Learned estimates of DFT results (not calculations):

Task: estimate the ML-r2SCAN meta-GGA result for tetragonal intermetallic La₂AgIn (No. 123).
Answer: longitudinal wave velocity 3.30 km/s

Task: estimate the ML-r2SCAN meta-GGA result for tetragonal intermetallic SrIr₂SnAg (No. 107).
Answer: longitudinal wave velocity 3.80 km/s

Q: What does ML-r2SCAN meta-GGA give for orthorhombic intermetallic ScZr₂Al₃ (No. 74)?
A: The longitudinal wave velocity is 6.31 km/s.

Q: What does ML-r2SCAN meta-GGA give for La2Pr3Y2Ga (P-31m)?
A: The longitudinal wave velocity is 3.18 km/s.

Q: What does ML-r2SCAN+rVV10 give for orthorhombic Mg₂SnSe₃ (magnesium tin selenide) (No. 36)?
A: The longitudinal wave velocity is 3.60 km/s.

Task: estimate the ML-r2SCAN meta-GGA result for monoclinic HoYS₃ (holmium yttrium sulfide) (No. 11).
Answer: longitudinal wave velocity 5.10 km/s

Q: What does ML-r2SCAN+U give for monoclinic Ba₂CoO₃ (barium cobalt oxide) (No. 15)?
A: The longitudinal wave velocity is 4.57 km/s.

Q: What does ML-r2SCAN+rVV10 give for orthorhombic PbCdOF₂ (No. 63)?
A: The longitudinal wave velocity is 3.67 km/s.

Task: estimate the ML-r2SCAN meta-GGA result for orthorhombic BaLaNbO₅ (barium lanthanum niobium oxide) (No. 49).
Answer: longitudinal wave velocity 5.28 km/s

Task: estimate the ML-r2SCAN meta-GGA result for orthorhombic intermetallic ZnZr₂Al₃ (No. 74).
Answer: longitudinal wave velocity 6.65 km/s

Task: estimate the ML-r2SCAN meta-GGA result for tetragonal intermetallic Hf₂Mn₂VRu₅ (No. 123).
Answer: longitudinal wave velocity 5.56 km/s

Q: What does ML-r2SCAN meta-GGA give for orthorhombic intermetallic Au₅Bi (No. 65)?
A: The longitudinal wave velocity is 2.79 km/s.

Task: estimate the ML-r2SCAN meta-GGA result for La3NiN3 (P4/mmm).
Answer: longitudinal wave velocity 5.43 km/s

Q: What does ML-r2SCAN+U give for cubic BaRbMgFeO₆ (No. 216)?
A: The longitudinal wave velocity is 5.98 km/s.

Task: estimate the ML-r2SCAN+rVV10 result for Ba4La8Ge3Te3Se6 (I4/mmm).
Answer: longitudinal wave velocity 3.95 km/s

Q: What does ML-r2SCAN+rVV10 give for triclinic C₆H₁₅ClO₂Se (No. 2)?
A: The longitudinal wave velocity is 3.45 km/s.